These calculated values have been blurred a little, so none is exact

{"formula": "alpha-GaN", "case": "Ga vacancy paired with substitutional Zn on the Ga site at nearest-neighbour distance", "xc": "approximate HSE06", "remark": "Zn_Ga–v_Ga(+1) can rearrange into a lower defect; the host may rearrange around Zn_Ga–v_Ga(+1); Zn_Ga–v_Ga can rearrange into a lower defect", "pair binding energy at total charge +1 [eV]": 1.71}
{"formula": "θ-Al2O3", "case": "nearest-neighbor pair of a H interstitial and Mg replacing an Al atom", "xc": "approximate HSE06", "energy lowering upon pairing, Mg_Al(-1) + H_i(-1) → Mg_Al–H_i(-2) [eV]": -0.11}
{"formula": "zinc-blende ZnS", "sg": "F-43m", "case": "V_Zn defect adjacent to the Ag_Zn substitutional defect", "xc": "approximate HSE06", "remark": "the host may rearrange around Ag_Zn–v_Zn(0); Ag_Zn–v_Zn can rearrange into a lower defect", "(0/-1) level measured from the valence band maximum [eV]": 0.76}
{"formula": "baddeleyite-type HfO2", "case": "nearest-neighbor pair of interstitial F and a C_O substitution", "xc": "approximate HSE06", "remark": "C_O–F_i(+1) can rearrange into a lower defect; C_O–F_i can rearrange into a lower defect", "(+1/0) level measured from the valence band maximum [eV]": 2.58}
{"formula": "monoclinic ZrO2", "sg": "P21/c", "case": "substitutional Cl on the O sublattice next to Nb substituting for Zr", "xc": "approximate HSE06", "charge-conserving binding energy for Cl_O(+1) + Nb_Zr(-1) → Cl_O–Nb_Zr(0) [eV]": 0.4}
{"formula": "rutile TiO2", "case": "complex of Al substituting for Ti and the O vacancy", "xc": "approximate HSE06", "remark": "sensitive to the host's soft mode", "fixed-charge binding energy for Al_Ti(-1) + v_O(+1) → Al_Ti–v_O(0) [eV]": -0.26}
{"formula": "4H-SiC", "case": "C monovacancy with the C monovacancy as its nearest neighbour", "xc": "approximate HSE06", "ε(+4/+3) − E_V [eV]": 0.13}
{"formula": "Hf0.5Zr0.5O2 in hafnia's polar orthorhombic form, with Hf and Zr in alternate (001) planes", "case": "La_Zr-Y_Zr complex", "xc": "approximate HSE06", "remark": "the host may rearrange around La_Zr–Y_Zr(+1)", "+1/0 transition level relative to the CBM (downward) [eV]": 4.67}
{"formula": "ZrSiO4", "sg": "I41/amd", "case": "first-neighbour pair formed by the F_O substitutional defect and one F atom in place of a host O atom", "xc": "approximate HSE06", "remark": "the host may rearrange around F_O–F_O(-1)", "-1/-2 level relative to the VBM [eV]": 5.74}
{"formula": "diamond-cubic Ge", "case": "arsenic in place of one germanium atom paired with an oxygen interstitial", "xc": "approximate HSE06", "complex binding energy, As_Ge(+1) + O_i(0) → As_Ge–O_i(+1) [eV]": 0.14}
{"formula": "bixbyite In2O3", "case": "F_i interstitial beside a vacancy on the In site", "xc": "approximate HSE06", "remark": "v_In–F_i(0) can rearrange into a lower defect; the host may rearrange around v_In–F_i(0); v_In–F_i can rearrange into a lower defect; F_i can rearrange into a lower defect", "binding energy (positive if they attract) (between neutral defects) [eV]": 0.64}
{"formula": "silicon", "case": "Se on Si's site next to Zn on Si's site", "xc": "approximate HSE06", "complex binding energy with E_F at the conduction band's bottom [eV]": 1.62}
{"formula": "2H-MoS2", "sg": "P63/mmc", "case": "V_Mo defect directly beside the O-on-S substitution", "xc": "approximate HSE06", "remark": "v_Mo(-3) may not be converged", "binding energy (positive if they attract) (Fermi level at the conduction band's bottom) [eV]": 0.44}
{"formula": "SiGe, ordered as zinc blende (the real alloy is random)", "case": "V_Ge defect next to a single B atom replacing Si", "xc": "approximate HSE06", "remark": "B_Si–v_Ge(0) can rearrange into a lower defect; B_Si(-1) can rearrange into a lower defect; v_Ge(0) can rearrange into a lower defect", "binding energy (positive if they attract) (B_Si(-1) + v_Ge(0) + h⁺ → B_Si–v_Ge(0)) [eV]": 0.63}
{"formula": "BeO", "sg": "P63mc", "case": "La_i in charge state +3, wurtzite", "xc": "approximate HSE06", "migration barrier (in all three dimensions) [eV]": 2.68}
{"formula": "wurtzite AlN", "case": "Si_Al substitution next to a Ti_Al substitution", "xc": "approximate HSE06", "(+2/+1) level measured from the valence band maximum [eV]": 2.97}
{"formula": "Rh", "case": "Nb on Rh moving with a neighbouring V_Rh, fcc", "xc": "approximate r2SCAN", "migration barrier (in all three dimensions) [eV]": 1.74}